Output of a DFT surrogate (not first-principles results).

KFe(HPO3)2 (space group P63mc) by ML-r2SCAN+U and HSE06 → ion-clamped dielectric constant 2.82
indium fluoride (InF₃) (space group No. 167) by ML-HSE06 hybrid DFT → ion-clamped dielectric constant 2.15
BeB₂O₄ (space group No. 1) by ML-HSE06 hybrid DFT → ion-clamped dielectric constant 2.92
tin niobium oxide (SnNb₂O₆) (space group No. 9) by ML-HSE06 hybrid DFT → ion-clamped dielectric constant 5.52
Ba₂Ag₂TeSeF₂ (space group No. 99) by ML-r2SCAN meta-GGA → ion-clamped dielectric constant 5.41
NiGaO(BO₃) (space group No. 62) by ML-r2SCAN meta-GGA → ion-clamped dielectric constant 3.73
scandium gallium oxide (ScGaO₃) (space group No. 150) by ML-r2SCAN meta-GGA → clamped-ion permittivity ε_∞ computed with the r2SCAN functional 4.18
calcium hafnium nitride (CaHfN₂) (space group No. 129) by ML-r2SCAN meta-GGA → ion-clamped dielectric constant 6.17
Hg4MoO7 (space group F-43m) by ML-r2SCAN meta-GGA → clamped-ion permittivity ε_∞ computed with the r2SCAN functional 5.50
LiBaAgSnS₄ (space group No. 82) by ML-HSE06 hybrid DFT → ion-clamped dielectric constant 5.11
CaTeSe3 (space group Pnma) by ML-r2SCAN and r2SCAN+rVV10 → ion-clamped dielectric constant 10.0
Cs₂MgGeTe₂O₂ (space group No. 113) by ML-r2SCAN meta-GGA → clamped-ion permittivity ε_∞ computed with the r2SCAN functional 4.09
cesium barium radium hydride (Cs₂BaRaH₆) (space group No. 225) by ML-r2SCAN meta-GGA → clamped-ion permittivity ε_∞ computed with the r2SCAN functional 3.27
Sr₇LaMg₁₇Bi₁₀P₇ (space group No. 2) by ML-HSE06 hybrid DFT → ion-clamped dielectric constant 10.0
yttrium tantalum oxide (YTaO₄) (space group No. 13) by ML-HSE06 hybrid DFT → ion-clamped dielectric constant 4.07
C₁₈H₁₉BrO₂ (space group No. 4) by ML-r2SCAN meta-GGA → clamped-ion permittivity ε_∞ computed with the r2SCAN functional 2.81
Ba₂GeO₄ (space group No. 139) by ML-r2SCAN meta-GGA → ion-clamped dielectric constant 4.11
LiMgSeS (space group No. 12) by ML-HSE06 hybrid DFT → ion-clamped dielectric constant 5.35
lanthanum yttrium lutetium sulfide (La₂YLuS₆) (space group No. 14) by ML-HSE06 hybrid DFT → ion-clamped dielectric constant 5.94
scandium indium selenide (ScIn₃Se₆) (space group No. 141) by ML-r2SCAN and r2SCAN+rVV10 → ion-clamped dielectric constant 8.5
scandium tantalum oxide (ScTaO₄) (space group No. 30) by ML-r2SCAN meta-GGA → ion-clamped dielectric constant 4.74
Lu₃Ga₅O₁₂ garnet by ML-r2SCAN meta-GGA → ion-clamped dielectric constant 3.86
scandium yttrium oxide (ScYO₃) (space group No. 74) by ML-HSE06 hybrid DFT → ion-clamped dielectric constant 4.04
lithium zirconium fluoride (Li₂ZrF₆) (space group No. 136) by ML-r2SCAN meta-GGA → ion-clamped dielectric constant 2.21